Estimates, from a fitted model

# ML-estimated linear thermal expansion coefficient [10⁻⁶/K]
CaIr3C is 8.1
SiFe2B2 (Cmmm) is 10.7
In0.78Pb0.22 is 28.4
Cs2Ge2O5 is 16.5
Sc2NSe is 10.9
Mn2Nd2O7 is 8.7
Al2MgSr6CsSb7 is 16.7
Sr3BN is 15.2
Al18Mg2.97Ge0.03Cr2 is 17.2
MnMg2H6 is 19.2
BaMg(SiO3)2 is 10.9
Ni3TbC is 10.1
Fe2SO6 is 9.1
Nb2Ag (Fmmm) is 9.4
PbCoPd is 16.1
ZrH2.88Br0.12 (P63/mmc) is 14.5
Zr2MgO5 is 7.8
Ir3Ge2 is 9.1
Ta2MgSr3O9 is 8.7
Na3PO4 is 22.1
In1.72As0.26Te2.7Se0.3 is 14.4
Y2Te3O12 is 7.4
Yb2ZrO5 is 7.6
LaMg0.14Cr0.86O3 is 8.8
SnS0.99Br0.01 is 15.4
SnAl4C4 (P63mc) is 7.5
Sb1.9Bi0.1S3 (Fd-3m) is 18.2
BaAl2SiSe6 is 11.8
IF is 42.1
Cr0.91Fe0.09 is 9.0
Hg3SbPS3 is 17.6
Gd2Zr0.08Sn1.92O7 is 7.7